Learned estimates of DFT results

Ba9Bi3N2 (P-3m1, trigonal)
functional: ML-r2SCAN+rVV10
B: 30 GPa

Au2Rh2Zn (P6_3, hexagonal)
functional: ML-r2SCAN meta-GGA
mean atomic volume: 15 Å3/atom

Au3Ba7CaCo7Ni7P14 (P4/nmm, tetragonal)
functional: ML-r2SCAN meta-GGA
C12: 46 GPa

CuGa2OS3 (P1, triclinic)
functional: ML-r2SCAN meta-GGA
C12: 37 GPa

C14H10Nb2NiO4Au4 (P-1)
functional: ML-r2SCAN+rVV10
Poisson ratio (ν): 0.30

Cs2ZrI5Br (I4mm)
functional: ML-r2SCAN meta-GGA
r2SCAN band gap without spin-orbit coupling: 1.9 eV

Al3Ca4O10Yb (C2, monoclinic)
functional: ML-r2SCAN and HSE06
highest polar LO phonon frequency: 905 1/cm

As2GaO7Sb (Imma, orthorhombic)
functional: ML-r2SCAN meta-GGA
vibrational frequency with the highest IR intensity: 422 1/cm